Within ML-r2SCAN, Zr$_3$BSe$_3$ (#11) is found to have a Debye-averaged speed of sound of 3.41 km s⁻¹. Within ML-r2SCAN, Mn$_2$WGa (#225) is found to have a Debye-averaged speed of sound of 2.68 km s⁻¹. Within ML-r2SCAN, Sc$_2$Mn$_5$AlB$_2$ (#127) is found to have a Debye-averaged speed of sound of 4.41 km s⁻¹. NdAsS$_4$ (#142) was studied in ML-r2SCAN, where its Debye-averaged speed of sound equals 2.64 km s⁻¹. Within ML-r2SCAN, Hf$_3$Ti$_3$CoZn$_2$ (#189) is found to have a Debye-averaged speed of sound of 2.65 km s⁻¹. Within ML-r2SCAN, La$_{14}$Si$_4$Ge$_{21}$ (#69) is found to have a Debye-averaged speed of sound of 2.74 km s⁻¹. Ba$_7$Sr$_9$Al$_{16}$ (#10) was studied in ML-r2SCAN, where its Debye-averaged speed of sound equals 2.65 km s⁻¹. Within ML-r2SCAN, Hf$_3$RhNbCuAl$_3$ (#38) is found to have a Debye-averaged speed of sound of 3.26 km s⁻¹. Within ML-r2SCAN, Ba6ZnIn (P3m1) is found to have a Debye-averaged speed of sound of 1.46 km s⁻¹. PbMnGeO$_5$ (#55) was studied in ML-r2SCAN+U, where its Debye-averaged speed of sound equals 3.46 km s⁻¹. Within ML-r2SCAN, CaAlSeO$_6$ (#163) is found to have a Debye-averaged speed of sound of 4.15 km s⁻¹. Within ML-r2SCAN, Sr$_2$NbInS$_5$ (#6) is found to have a Debye-averaged speed of sound of 2.48 km s⁻¹. Within ML-r2SCAN, La$_2$Co$_2$Sn$_2$C (#12) is found to have a Debye-averaged speed of sound of 2.51 km s⁻¹. Ca$_3$Cu$_4$Co$_4$ (#71) was studied in ML-r2SCAN, where its Debye-averaged speed of sound equals 2.84 km s⁻¹. Within ML-r2SCAN+rVV10, Rb3ZnPSe7 (Pnma) is found to have a Debye-averaged speed of sound of 1.61 km s⁻¹. Within ML-r2SCAN, Ta2CSi (P63/mmc) is found to have a Debye-averaged speed of sound of 3.72 km s⁻¹.